YCuP2S6 (P21)
functional: ML-r2SCAN+rVV10
effective mass of holes: 2.2 m_e

MgMn4O8 (R-3m)
functional: ML-r2SCAN+U
effective mass of holes: 2.5 m_e

SrCaZr2O6 (Pmc21)
functional: ML-r2SCAN meta-GGA
effective mass of holes: 4 m_e

CeMgI6 (C222)
functional: ML-r2SCAN+U+rVV10
effective mass of holes: 1.7 m_e

K3Ba2Cl2F5 (P-1)
functional: ML-r2SCAN meta-GGA
effective mass of holes: 10 m_e

KPaI6 (C2/m)
functional: ML-r2SCAN+rVV10
effective mass of holes: 1.6 m_e

Lu2CrH2SO10 (P21/c)
functional: ML-r2SCAN meta-GGA
effective mass of holes: 12 m_e

ZnCrP2O7 (P21/c)
functional: ML-r2SCAN+U
effective mass of holes: 26 m_e

petzite (Ag3AuTe2)
functional: ML-r2SCAN meta-GGA
effective mass of holes: 0.7 m_e

Sr5Sb2O2 (P4/mmm)
functional: ML-r2SCAN, averaged at 300 K, over all directions
⟨m_h*⟩: 0.4 m_e

CsRbKAuPb3Sn (Pmn21)
functional: ML-r2SCAN, without spin-orbit coupling, averaged at 300 K, over all directions
⟨m_h*⟩: 0.4 m_e

SrAlSbAs2S7 (P21/m)
functional: ML-r2SCAN+rVV10
effective mass of holes: 1.6 m_e

BaNbO2N (P4mm)
functional: ML-r2SCAN meta-GGA
effective mass of holes: 0.9 m_e

NaTl2PaS4 (I41/amd), carriers: holes
functional: ML-HSE06 with spin-orbit coupling where it matters, averaged at 300 K, over all directions
direction-averaged hole mass from HSE06: 0.5 m_e

Te9H21O4P (P63)
functional: ML-r2SCAN+rVV10
effective mass of holes: 1.9 m_e

CsK2Ni2F7 (I4/mmm)
functional: ML-r2SCAN+U
effective mass of holes: 14 m_e

KInSiSnSe2O12 (C2/m)
functional: ML-r2SCAN meta-GGA
effective mass of holes: 5 m_e

NiBrF (R-3m)
functional: ML-r2SCAN+rVV10
effective mass of holes: 1.9 m_e

Rb4NaLiIn2Sb4 (Ibam)
functional: ML-r2SCAN+rVV10
effective mass of holes: 1.0 m_e

H28C25S2N4O7 (P2/m)
functional: ML-r2SCAN+rVV10
effective mass of holes: 10 m_e

TlAuCl6 (P-1)
functional: ML-r2SCAN+rVV10
effective mass of holes: 3 m_e

Fe(NH3)2AsO4 (P21/c)
functional: ML-r2SCAN+U
effective mass of holes: 8 m_e

Sr2CaMo3O12 (I4mm)
functional: ML-r2SCAN meta-GGA
effective mass of holes: 5 m_e

Y3ReO8 (P21/c)
functional: ML-r2SCAN meta-GGA
effective mass of holes: 6 m_e